ScAu6Al5 (P-3m1, no. 164) by ML-r²SCAN, quasi-harmonic to first order => mean linear thermal expansion at 300 K by r2SCAN 16.3 10⁻⁶/K
Mn3Ir9Si (P6_3/mmc, no. 194) by ML-r²SCAN => mean linear thermal expansion at 300 K 8.1 ppm/K
osmium diphosphide (Cmce, no. 64) by ML-r²SCAN+rVV10, quasi-harmonic to first order => mean linear thermal expansion at 300 K by r2SCAN 4.7 10⁻⁶/K
Ra2VO4 (I4/mmm, no. 139) by ML-r²SCAN, quasi-harmonic to first order => mean linear thermal expansion at 300 K by r2SCAN 14.0 10⁻⁶/K
Bi6WO12 (R-3, no. 148) by ML-r²SCAN+rVV10, quasi-harmonic to first order => mean linear thermal expansion at 300 K by r2SCAN 8.4 10⁻⁶/K
lithium superoxide (Pnnm, no. 58) by ML-r²SCAN, quasi-harmonic to first order => mean linear thermal expansion at 300 K by r2SCAN 31.0 10⁻⁶/K
Ge3MoO6 (P-31c) by ML-r²SCAN+U => mean linear thermal expansion at 300 K 12.0 ppm/K
ScFeB3 (R-3m, no. 166) by ML-r²SCAN, quasi-harmonic to first order => mean linear thermal expansion at 300 K by r2SCAN 6.5 10⁻⁶/K
CaSc10O16 (R3m, no. 160) by ML-r²SCAN => mean linear thermal expansion at 300 K 6.7 ppm/K
TmCoGe (Pnma, no. 62) by ML-r²SCAN, quasi-harmonic to first order => mean linear thermal expansion at 300 K by r2SCAN 11.6 10⁻⁶/K
Sc2N (Pbcn, no. 60) by ML-r²SCAN => mean linear thermal expansion at 300 K 7.5 ppm/K
WCoAl (P3m1, no. 156) by ML-r²SCAN, quasi-harmonic to first order => mean linear thermal expansion at 300 K by r2SCAN 7.0 10⁻⁶/K
RbRa3TaO6 (R-3c, no. 167) by ML-r²SCAN, quasi-harmonic to first order => mean linear thermal expansion at 300 K by r2SCAN 13.6 10⁻⁶/K
BaZrSe3 (Pnma) by ML-r²SCAN+rVV10 => mean linear thermal expansion at 300 K 13.4 ppm/K
BaY6As2C9 (P4/mmm, no. 123) by ML-r²SCAN => mean linear thermal expansion at 300 K 9.5 ppm/K
MgIr2O4 (Fd-3m, no. 227) by ML-r²SCAN, quasi-harmonic to first order => mean linear thermal expansion at 300 K by r2SCAN 3.9 10⁻⁶/K
HfCu4Zn8 (I4/mmm, no. 139) by ML-r²SCAN, quasi-harmonic to first order => mean linear thermal expansion at 300 K by r2SCAN 16.8 10⁻⁶/K
germanium monosulfide (P-6m2, no. 187) by ML-r²SCAN, quasi-harmonic to first order => mean linear thermal expansion at 300 K by r2SCAN 14.0 10⁻⁶/K
SrErAl4Ni2 (Immm, no. 71) by ML-r²SCAN, quasi-harmonic to first order => mean linear thermal expansion at 300 K by r2SCAN 11.9 10⁻⁶/K
Re2RuZn2P3 (P3m1) by ML-r²SCAN => mean linear thermal expansion at 300 K 8.1 ppm/K
YZr4N4 (I4/m) by ML-r²SCAN, quasi-harmonic to first order => mean linear thermal expansion at 300 K by r2SCAN 6.5 10⁻⁶/K
Ta5WCrC5 (P4/nmm, no. 129) by ML-r²SCAN, quasi-harmonic to first order => mean linear thermal expansion at 300 K by r2SCAN 5.4 10⁻⁶/K
Sr3La2PrTi3P4C3 (Immm) by ML-r²SCAN, quasi-harmonic to first order => mean linear thermal expansion at 300 K by r2SCAN 9.2 10⁻⁶/K
YAg2Au4Al (R-3m, no. 166) by ML-r²SCAN, quasi-harmonic to first order => mean linear thermal expansion at 300 K by r2SCAN 18.3 10⁻⁶/K